| formula | theory | remark | interface separation energy [J/m²] |
|---|---|---|---|
| Pmn2₁ WTe₂(001) with a P2₁2₁2₁ ZnO₂H₂(010) overlayer, lattice match 2 | ML-r2SCAN+rVV10 | this method failed a lab check | 0.3 |
| R3̄m TlErS₂(0001) with an I4₁/amd Mg₂NF(001) overlayer | ML-r2SCAN+rVV10 | this method failed a lab check | 0.3 |